Neural-network predictions for known or invented materials (not simulated directly).

* monoclinic Cu3Mn7 (C2/m): ML-r²SCAN B_0 97 GPa